Estimated by a model fitted to DFT

{"formula": "polar orthorhombic HfO2", "sg": "Pca2_1, orthorhombic", "case": "aluminum-copper pair (Al_Hf–Cu_i)", "xc": "surrogate hybrid DFT (HSE06)", "remark": "shallow levels aren't counted", "double donor level (+2/+1) above E_v [eV]": 0.8}
{"formula": "θ-Al2O3", "case": "fluorine-zirconium pair (F_O–Zr_Al)", "xc": "surrogate hybrid DFT (HSE06)", "remark": "shallow levels aren't counted", "double acceptor level (−1/−2) above E_v [eV]": 6.05}
{"formula": "zinc-blende GaAs", "case": "scandium-vacancy pair (Sc_Ga–V_Ga)", "xc": "ML-estimated hybrid DFT (HSE06)", "remark": "shallow levels aren't counted", "acceptor level (0/−1) above E_v [eV]": 0.22}